Predictions of a model fitted to DFT for real and hypothetical materials.

formula & symmetry & theory & remark & highest Γ-point phonon frequency [1/cm] \\
\hline
Mg$_3$Pd$_5$Ti$_3$O$_{19}$ (magnesium palladium titanium oxide) & P$\bar{1}$, #2 & ML-r2SCAN+U & without LO-TO splitting & 742 \\
Rb$_2$MgNp$_2$Se$_6$ (rubidium magnesium neptunium selenide) & C2/m, #12 & ML-r2SCAN+rVV10 & without LO-TO splitting & 230 \\
Cs2AgVS4 & Fddd & ML-r2SCAN+rVV10 & without LO-TO splitting & 471 \\
gadolinium hafnate & Fd$\bar{3}$m, #227 & ML-r2SCAN0 & without LO-TO splitting & 812 \\
Li$_6$Zn$_3$Sn$_3$Te$_8$S$_4$ & P$\bar{4}$2m, #111 & ML-r2SCAN+rVV10 & without LO-TO splitting & 412 \\
ordered K$_{0.5}$Na$_{0.5}$C & Pnma, #62 & ML-r2SCAN & without LO-TO splitting & 1823 \\
In$_6$B (indium boride) & P$\bar{3}$m1, #164 & ML-r2SCAN & without LO-TO splitting & 543 \\
NiPdSi & P4/nmm & ML-r2SCAN & without LO-TO splitting & 414 \\